# Surrogate-model predictions for possibly hypothetical materials (not first-principles results)

an ML model of the study of a defect (r²SCAN+rVV10, against HSE06's band edges) predicts that H at an interstitial site (Hᵢ) in As₂Te₂Se [R3̄m, no. 166] (remark: further charges may be stable) has a defect's formation energy in mid-gap, under the growth that favours it of 1.51 eV.

an ML model of the study of a defect (r²SCAN, against HSE06's band edges) predicts that a Te-on-I substitution (TeI) in LiCuI₂ [I4̄2d, no. 122] (remark: further charges may be stable) has a defect's formation energy in mid-gap, under the growth that favours it of 0.56 eV.

an ML model of the study of a defect (r²SCAN, against HSE06's band edges, with one trapped carrier's self-interaction removed) gives a F-on-Se substitution (FSe) in ZnBeSe₂ [I4̄2d, no. 122] (remark: further charges may be stable) a defect's formation energy in mid-gap, under the growth that favours it of 2.13 eV.

an ML model of the study of a defect (r²SCAN+rVV10, against HSE06's band edges) predicts that Ca on In's site in In7ScP8 [F-43m] (remark: further charges may be stable) has a defect's formation energy in mid-gap, under the growth that favours it of 1.61 eV.

ML-r²SCAN with HSE06 band edges predicts that Ba on K's site in K4PtSn9 [I4mm] (in the growth that favours it most) (remark: further charges may be stable) has a formation energy with Fermi level in mid gap of 0.28 eV.

ML-r²SCAN with HSE06 band edges gives a Zn-on-Y substitution (ZnY) in CaY₂ZrO₆ [R3, no. 146] (in the growth limit that most favours this defect) (remark: further charges may be stable) a formation energy with Fermi level in mid gap of 0.37 eV.

ML-r²SCAN with HSE06 band edges gives Fe on C's site in C8H8O2 [P-1] (in the growth that favours it most) (remark: further charges may be stable) a formation energy with Fermi level in mid gap of 3.11 eV.

ML-r²SCAN with HSE06 band edges predicts that a Te-on-P substitution (TeP) in AlB₂P₃ [Imm2, no. 44] (in the growth limit that most favours this defect) (remark: further charges may be stable) has a formation energy with Fermi level in mid gap of 1.36 eV.

an ML model of the study of a defect (r²SCAN, against HSE06's band edges) gives an O monovacancy (VO) in Sr₂TeO₅ [C2/c, no. 15] (remark: further charges may be stable) a defect's formation energy in mid-gap, under the growth that favours it of 1.09 eV.

ML-r²SCAN+rVV10 with HSE06 band edges gives a Ca-on-Cd substitution (CaCd) in Cd₃Se₂S [Cc, no. 9] (in the growth limit that most favours this defect) (remark: further charges may be stable) a formation energy with Fermi level in mid gap of 0.72 eV.

ML-r²SCAN+rVV10 with HSE06 band edges predicts that a Mn-on-Ca substitution (MnCa) in Ca₁₀As₂S₇ [P2₁/c, no. 14] (in the growth limit that most favours this defect) (remark: further charges may be stable) has a formation energy with Fermi level in mid gap of 0.53 eV.

ML-r²SCAN+rVV10 with HSE06 band edges gives F on S's site in Zr2TeS3 [C2/m] (in the growth that favours it most) (remark: further charges may be stable) a formation energy with Fermi level in mid gap of 0.42 eV.

an ML model of the study of a defect (r²SCAN, against HSE06's band edges) gives H at an interstitial site (Hᵢ) in Y₂ScN₃ [P3̄m1, no. 164] (remark: further charges may be stable) a defect's formation energy in mid-gap, under the growth that favours it of 0.45 eV.

ML-r²SCAN with HSE06 band edges gives a Si-on-P substitution (SiP) in Ca₃Ge₂P₄ [P2₁/c, no. 14] (in the growth limit that most favours this defect) (remark: further charges may be stable) a formation energy with Fermi level in mid gap of 1.51 eV.

ML-r²SCAN with HSE06 band edges gives a Ba-on-Ag substitution (BaAg) in Ag₃SbO₃ [R3c, no. 161] (in the growth limit that most favours this defect) (remark: further charges may be stable) a formation energy with Fermi level in mid gap of 1.79 eV.

ML-r²SCAN with HSE06 band edges gives a Ba-on-Ga antisite (BaGa) in Ba₃Ga₄O₉ [R3̄m, no. 166] (in the growth limit that most favours this defect) (remark: further charges may be stable) a formation energy with Fermi level in mid gap of 3.12 eV.